A machine-learned model estimated all of the following values to approximate the stated functional; they are not calculations or measurements. Some random noise has been added.

When Zr at a site normally held by Ge next to C occupying one Ge site in SiGe (remark: all defects neutral) is treated with estimated HSE06, the defect-pair binding energy is 0.5 eV.
According to estimated HSE06, the defect binding energy (pair and separate parts all uncharged, positive means bound) for the nearest-neighbour configuration of an extra Li atom between lattice sites and Na at a site normally held by Ge in SiGe (F-43m) equals 1.7 eV.
For the neutral-interstitial binding energy of an interstitial H atom bound to the vacancy-dopant cluster Ge3V in Si, estimated HSE06 yields 2.4 eV.
Result for a dopant-vacancy complex of composition SSb3V in germanium (remark: all defects neutral), estimated HSE06 level, total vacancy-dopant binding energy: 6.45 eV.
The predicted incremental binding energy (separate cluster and interstitial minus the combined complex, all neutral) for the complex formed when the Cl interstitial joins the AsV cluster in silicon, using estimated HSE06, is 3.78 eV.
Evaluating the cumulative binding energy for a vacancy whose nearest neighbours include one As and two Si in Ge (remark: all defects neutral) with estimated HSE06 gives 1.7 eV.
